Estimated by a model fitted to DFT

We ran ML-predicted HSE06 on the (Cu_La–Ge_Al) defect complex in rhombohedral perovskite AlLaO3 and found that its pair binding energy (Cu_La⁺ + Ge_Al⁺ -> (Cu_La-Ge_Al)²⁺, energy cost of separating the pair) is 0.05 eV.
When the (Mg_Mo–Se_S) defect complex in 2H-MoS2 is calculated with surrogate HSE06, the pair binding energy (Mg_Mo⁻ + Se_S⁰ -> (Mg_Mo-Se_S)⁻, energy cost of separating the pair) is 0.18 eV.
When the (Al_Ga–Se_P) defect complex in GaP is calculated with ML-HSE06, the pair binding energy (Al_Ga⁰ + Se_P⁺ -> (Al_Ga-Se_P)⁺, energy cost of separating the pair) is 0.02 eV.
When Sc on Ga's site next to a vacancy of As in CuAu-I ordered InGaAs2 [P-4m2] (an ordered alloy) is calculated with estimated HSE06, the pair binding energy (Fermi energy at the conduction band edge, energy cost of separating the pair) is 0.29 eV.
When the (S_P–N_i) defect complex in InP is calculated with ML-HSE06, the pair binding energy (S_P⁺ + N_i⁰ -> (S_P-N_i)⁺, energy cost of separating the pair) is 0.03 eV.
When the (As_O–In_Ga) defect complex in monoclinic Ga2O3 is calculated with ML-predicted HSE06, the pair binding energy (As_O⁰ + In_Ga⁰ -> (As_O-In_Ga)⁰, energy cost of separating the pair) is -0.05 eV.
We ran estimated HSE06 on the (Be_B–Si_N) defect complex in h-BN and found that its pair binding energy (Be_B⁰ + Si_N²⁺ -> (Be_B-Si_N)²⁺, energy cost of separating the pair) is 3.59 eV.
When the (Ca_In–In_O) defect complex in ZnGaInO4 [P2/m, No. 10] (modeled as an ordered alloy) is calculated with ML-estimated HSE06, the pair binding energy (Fermi energy at mid-gap, energy cost of separating the pair) is 1.6 eV.
When the (Fe_Zr–Sn_Zr) defect complex in monoclinic ZrO2 is calculated with ML-HSE06, the pair binding energy (Fermi level at the host's own trapped hole's level, energy cost of separating the pair) is 0.02 eV.
We ran ML-estimated HSE06 on S on N's site next to Sn on Al's site in wurtzite AlN [P63mc] and found that its pair binding energy (S_N⁺ + Sn_Al⁺ -> (S_N-Sn_Al)²⁺, energy cost of separating the pair) is -0.8 eV.
We ran ML-predicted HSE06 on the (I_C–V_C) defect complex in 4H-SiC and found that its pair binding energy (Fermi energy at the conduction band edge, energy cost of separating the pair) is 2.68 eV.
When the (N_O–F_i) defect complex in ZrHfO4 [Pc, No. 7] (modeled as an ordered alloy) is calculated with ML-estimated HSE06, the pair binding energy (Fermi energy at mid-gap, energy cost of separating the pair) is 0.01 eV.